Estimates for ideal, clean interfaces

formula, theory, remark, ideal work of separation [J m-2]
PtGe2(101)/Ag(100) junction, ML-r2SCAN+rVV10, -, 1.95
Ta2N(0001)/MgSb2O6(101) junction, ML-r2SCAN+rVV10, this method failed a lab check: work of separation, 4.1
Ag(111)/Mg2V2O7(001) junction, ML-r2SCAN+rVV10, this method failed a lab check: work of separation, 0.59
NbAs(001)/MgAg(100) junction, ML-r2SCAN+rVV10, -, 2.65
W5Si3(101)/CrB4(001) junction, ML-r2SCAN+rVV10, -, 4.82
NiAl(110)/Si-terminated Mo5Si3(110) interface, ML-r2SCAN+rVV10, "this method has passed no lab check, and failed one on pairs that react", 2.85
BeS(110)/CaMoO4(101) junction, ML-r2SCAN+rVV10, -, 0.77
bcc W(110)/CaGeN2(101) junction, ML-r2SCAN+rVV10, this method failed a lab check: work of separation, 2.33
SiO2(101) [P4_12_12]/Sr2Si(001) junction, ML-r2SCAN+rVV10, -, 2.86
Re(0001)/NaTaO3(120) interface, ML-r2SCAN+rVV10, this method failed a lab check: a work of adhesion's change between two substrates, 1.21
Mo(110)/B-terminated MgB2(10−14) interface, ML-r2SCAN+rVV10, "this method has passed no lab check, and failed one on pairs that react", 3.44
PtTe(0001)/fcc Co(110) junction, ML-r2SCAN+rVV10, -, 2.12
SrMg(110)/Ta3B2(111) junction, ML-r2SCAN+rVV10, -, 2.44
P4/mmm CoPt(001) on Fd-3m Si(100), ML-r2SCAN+rVV10, this method failed a lab check: work of separation, 5.01
rhombohedral MoS2(0001)/AlN(0001)B junction, ML-r2SCAN+rVV10, -, 0.68
Im-3m Li(110) on F-43m Li2AgSb(100), ML-r2SCAN+rVV10, this method failed a lab check: work of separation, 1.22
trigonal La2O3(01-11)/TbPO4(100) junction, ML-r2SCAN+rVV10, -, 1.14
P63/mcm Hf5Si3(0001) on Pm-3m MgPd(111), ML-r2SCAN+rVV10, -, 4.13
TiSi2(010) [Fddd]/Ru5Si3(100) junction, ML-r2SCAN+rVV10, -, 4.69
LaMg3(100)/ScSb(100) junction, ML-r2SCAN+rVV10, -, 1.34
PtSi(101)/Mo2GaC(10-10) junction, ML-r2SCAN+rVV10, -, 1.91
F-43m GaP(110) on P-43m Cu3NbSe4(110), ML-r2SCAN+rVV10, -, 0.89
P63/mmc Ti(0001) on Pc Ag2ZnSiS4(010), ML-r2SCAN+rVV10, this method failed a lab check: work of separation, 2.33
CoSn(10-10)/Pt3Ge(211) junction, ML-r2SCAN+rVV10, -, 3.2